Rough figures, taken from calculations and perturbed at random.

Modelling largely disordered BeW on amorphous Al2O3 with 7 O/nm² between them (remark: a learned potential made the glass) with approximate DFT-r2SCAN, one finds that the unrelaxed W$_{sep}$ is 1.49 J m-2.
For reference, the approximate r²SCAN+rVV10 unrelaxed work of adhesion for monolayer WSSe (S side down) on CoSi2(111) is about 0.21 J m-2.
In the case of the a-ZrO$_{2}$–MoTl interface (remark: a learned potential made the glass), the unrelaxed W$_{sep}$ from approximate DFT-r2SCAN is 0.95 J m-2.
For a system consisting of ML h-BN on a Mo(100) electrode, the approximate r²SCAN+rVV10 unrelaxed work of adhesion is 1.36 J m-2.
Going by approximate DFT-r2SCAN, the unrelaxed W$_{sep}$ for the a-ZrO$_{2}$–Co$_{3}$Mn interface (remark: a learned potential made the glass) should be about 2.40 J m-2.
In the approximate DFT-r2SCAN description of crystalline TaYN2 on amorphous ZrO2 with 7 O/nm² between them (remark: a learned potential made the glass), the unrelaxed W$_{sep}$ is 3.78 J m-2.
The unrelaxed W$_{sep}$ that approximate DFT-r2SCAN assigns to crystalline MoTaN2 on amorphous HfO2 with 4.5 O/nm² between them (remark: a learned potential made the glass) is 4.3 J m-2.
For a system consisting of the a-ZrO$_{2}$–crystalline Hf$_{3}$Ti interface (remark: a learned potential made the glass), the approximate DFT-r2SCAN unrelaxed W$_{sep}$ is about 5.12 J m-2.
Q: What is the approximate r²SCAN+rVV10 unrelaxed work of adhesion for ML HfSe$_{2}$ on a W(110) electrode? A: 1.8 J m-2.
Question: For ML antimonene on a Ta(110) electrode, what is the unrelaxed work of adhesion in approximate r²SCAN+rVV10? Answer: 1.42 J m-2.
If approximate DFT-r2SCAN is used for the a-HfO$_{2}$–Zn$_{3}$Hf interface (remark: a learned potential made the glass), the resulting unrelaxed W$_{sep}$ is 2.0 J m-2.
